Approximate values: calculated results with some random noise added.

Estimated most negative segregation energy for Re-doped Rh at 500 K (approximate r2SCAN): -0.32 eV.
Approximate r2SCAN predicts the most negative segregation energy for Hg in Al at 500 K to be about -0.63 eV.
The approximate r2SCAN most negative segregation energy for O-doped W at 700 K is about -3.9 eV.
Modelling Pd-doped Au at 750 K with approximate r2SCAN, one finds that the most negative segregation energy is about -0.34 eV.
Approximate r2SCAN | Pb in Ag at 650 K | most negative segregation energy | -0.2 eV
Here the most negative segregation energy for Fe-doped Cu at 450 K is given by approximate r2SCAN as about -0.22 eV.
